ZnZr4Co2In4 in P2/m was studied in ML-DFT-r2SCAN, where its spin polarisation P(E_F) equals 2 %.
Within ML-DFT-r2SCAN, ScTiCo₄ in F4̄3m is found to have a spin polarisation P(E_F) of -31 %.
Within ML-DFT-r2SCAN, Hf5MnSn2 in I4/mcm is found to have a spin polarisation P(E_F) of 4 %.
Within ML-DFT-r2SCAN, Zr₂V₂Ga₄CoW in P4/mmm is found to have a spin polarisation P(E_F) of -1 %.
Within ML-DFT-r2SCAN, Nb4Cr3Ru in Pmmm is found to have a spin polarisation P(E_F) of -51 %.
FeCu2Si3NiMo12 in P4mm was studied in ML-DFT-r2SCAN, where its spin polarisation P(E_F) equals 2 %.
MgTiCuY in P4mm was studied in ML-DFT-r2SCAN, where its spin polarisation P(E_F) equals 4 %.
HfNp₂F₁₁ in Ibam was studied in ML-DFT-r2SCAN, where its spin polarisation P(E_F) equals 100 %.